These calculated values have been blurred a little, so none is exact

Q: What does approximate HSE give for Cl on O's site next to Sr on Zr's site in monoclinic ZrO2 [P21/c]?
A: The binding energy E$_b$ for ($\mathrm{Cl_{O}}$–$\mathrm{Sr_{Zr}}$) (q = -2) formed from $\mathrm{Cl_{O}}$ (q = 0) + $\mathrm{Sr_{Zr}}$ (q = -2) (positive if bound) is 0.86 eV.

Q: What does approximate HSE give for a pair made of beryllium incorporated on the gallium sublattice and silicon incorporated on the arsenic sublattice in zinc blende GaAs [F$\bar{4}$3m]?
A: The binding energy E$_b$ for neutral defects (positive if bound) is -0.18 eV.

Q: What does approximate HSE give for a pair made of oxygen incorporated on the arsenic sublattice and a vacancy on the aluminum sublattice in zinc blende AlAs (remark: v_Al can rearrange into a lower defect)?
A: The binding energy E$_b$ for ($\mathrm{O_{As}}$–$\mathrm{V_{Al}}$) (q = -1) formed from $\mathrm{O_{As}}$ (q = +1) + $\mathrm{V_{Al}}$ (q = -2) (positive if bound) is 2.01 eV.

Q: What does approximate HSE give for Se on S's site next to Ti on Mo's site in 2H-MoS2 [P63/mmc]?
A: The binding energy E$_b$ for neutral defects (positive if bound) is 0.31 eV.

Q: What does approximate HSE give for a pair made of carbon incorporated on the oxygen sublattice and magnesium incorporated on the hafnium sublattice in baddeleyite-type HfO$_2$?
A: The binding energy E$_b$ for ($\mathrm{C_{O}}$–$\mathrm{Mg_{Hf}}$) (q = 0) formed from $\mathrm{C_{O}}$ (q = +2) + $\mathrm{Mg_{Hf}}$ (q = -2) (positive if bound) is 2.04 eV.

Q: What does approximate HSE give for a pair made of hafnium incorporated on the aluminum sublattice and zinc incorporated on the aluminum sublattice in wurtzite AlN [P6$_3$mc]?
A: The binding energy E$_b$ for n-type limit, E$_F$ = E$_c$ (positive if bound) is 0.11 eV.

Q: What does approximate HSE give for a pair made of aluminum incorporated on the gallium sublattice and titanium incorporated on the gallium sublattice in beta-Ga$_2$O$_3$ [C2/m]?
A: The binding energy E$_b$ for neutral defects (positive if bound) is 0.49 eV.

Q: What does approximate HSE give for an oxygen divacancy in hexagonal La$_2$O$_3$ (remark: a level of v_O(-1) may be missing)?
A: The binding energy E$_b$ for ($\mathrm{V_{O}}$–$\mathrm{V_{O}}$) (q = -3) formed from $\mathrm{V_{O}}$ (q = -2) + $\mathrm{V_{O}}$ (q = -1) (positive if bound) is 0.32 eV.

Task: estimate the approximate HSE result for a pair made of arsenic incorporated on the silicon sublattice and the oxygen interstitial in 4H-SiC.
Answer: binding energy E$_b$ for ($\mathrm{As_{Si}}$–$\mathrm{O_{i}}$) (q = -1) formed from $\mathrm{As_{Si}}$ (q = +1) + $\mathrm{O_{i}}$ (q = -2) (positive if bound) 0.68 eV

Task: estimate the approximate HSE result for Si on Y's site next to interstitial H in cubic Y2O3 [Ia-3] (remark: Si_Y–H_i(-2) has rearranged away from the named sites).
Answer: binding energy E$_b$ for ($\mathrm{Si_{Y}}$–$\mathrm{H_{i}}$) (q = -2) formed from $\mathrm{Si_{Y}}$ (q = -1) + $\mathrm{H_{i}}$ (q = -1) (positive if bound) -0.44 eV

Q: What does approximate HSE give for Al on Si's site next to a vacancy of N in Si2N2O [Cmc21] (remark: Al_Si–v_N(+2) can rearrange into a lower defect; Al_Si–v_N can rearrange into a lower defect; v_N(+3) can rearrange into a lower defect; v_N can rearrange into a lower defect)?
A: The binding energy E$_b$ for p-type limit, E$_F$ = E$_v$ (positive if bound) is 1.9 eV.

Q: What does approximate HSE give for Si on Al's site next to interstitial H in rhombohedral LaAlO3 [R-3c]?
A: The binding energy E$_b$ for ($\mathrm{Si_{Al}}$–$\mathrm{H_{i}}$) (q = 0) formed from $\mathrm{Si_{Al}}$ (q = +1) + $\mathrm{H_{i}}$ (q = -1) (positive if bound) is 0.73 eV.

Task: estimate the approximate HSE result for F on O's site next to a vacancy of Hf in HfZrO4 [Pc] (an ordered alloy) (remark: F_O–v_Hf(+1) can rearrange into a lower defect; the host may rearrange around F_O–v_Hf(+1); F_O–v_Hf can rearrange into a lower defect; v_Hf(0) can rearrange into a lower defect; the host may rearrange around v_Hf(0); v_Hf can rearrange into a lower defect).
Answer: binding energy E$_b$ for ($\mathrm{F_{O}}$–$\mathrm{V_{Hf}}$) (q = +1) formed from $\mathrm{F_{O}}$ (q = +1) + $\mathrm{V_{Hf}}$ (q = 0) (positive if bound) 0.64 eV

Q: What does approximate HSE give for a pair made of magnesium incorporated on the indium sublattice and a vacancy on the indium sublattice in bixbyite In$_2$O$_3$?
A: The binding energy E$_b$ for ($\mathrm{Mg_{In}}$–$\mathrm{V_{In}}$) (q = -1) formed from $\mathrm{Mg_{In}}$ (q = -1) + $\mathrm{V_{In}}$ (q = 0) (positive if bound) is 0.14 eV.

Q: What does approximate HSE give for a pair made of aluminum incorporated on the titanium sublattice and niobium incorporated on the titanium sublattice in rutile TiO$_2$ (remark: sensitive to the host's soft mode)?
A: The binding energy E$_b$ for ($\mathrm{Al_{Ti}}$–$\mathrm{Nb_{Ti}}$) (q = +1) formed from $\mathrm{Al_{Ti}}$ (q = 0) + $\mathrm{Nb_{Ti}}$ (q = +1) (positive if bound) is -0.11 eV.

Task: estimate the approximate HSE result for a pair made of germanium incorporated on the gallium sublattice and manganese incorporated on the gallium sublattice in alpha-GaN.
Answer: binding energy E$_b$ for neutral defects (positive if bound) 1.75 eV